Rough figures, taken from calculations and perturbed at random

We ran approximate HSE on Li on Ga's site next to interstitial H in β-Ga2O3 in C2/m and found that its binding energy (positive if they attract) (Li_Ga(-1) + H_i(+1) → Li_Ga–H_i(0)) is 1.34 eV.
We ran approximate HSE on O on N's site next to interstitial H in h-BN in P63/mmc and found that its binding energy (positive if they attract) (O_N(+1) + H_i(0) → O_N–H_i(+1)) is 0.26 eV.
We ran approximate HSE on the Ti–H complex (Ti_In–H_i) in bixbyite indium(III) oxide in #206 and found that its binding energy (positive if they attract) (between neutral defects) is 0.05 eV.
We ran approximate HSE on Mg on Ga's site next to a vacancy of Ga in wurtzite GaN in P63mc (remark: Mg_Ga–v_Ga(+2) can rearrange into a lower defect; the host may rearrange around Mg_Ga–v_Ga(+2); Mg_Ga–v_Ga can rearrange into a lower defect) and found that its binding energy (positive if they attract) (Mg_Ga(0) + v_Ga(+1) + h⁺ → Mg_Ga–v_Ga(+2)) is 1.5 eV.
When the W–vacancy complex (W_Hf–V_O) in baddeleyite-type hafnia is calculated with approximate HSE, the binding energy (positive if they attract) (W_Hf(0) + v_O(0) → W_Hf–v_O(0)) is 0.46 eV.
When the O–Ti complex (O_S–Ti_Mo) in 2H-molybdenum disulphide in #194 is calculated with approximate HSE, the binding energy (positive if they attract) (O_S(0) + Ti_Mo(-2) → O_S–Ti_Mo(-2)) is 0.32 eV.
We ran approximate HSE on the Mo–O complex (Mo_W–O_S) in 2H-tungsten disulphide in #194 and found that its binding energy (positive if they attract) (between neutral defects) is -0.08 eV.
We ran approximate HSE on the Al–F complex (Al_Y–F_O) in C-type yttria and found that its binding energy (positive if they attract) (Al_Y(0) + F_O(0) → Al_Y–F_O(0)) is 0.59 eV.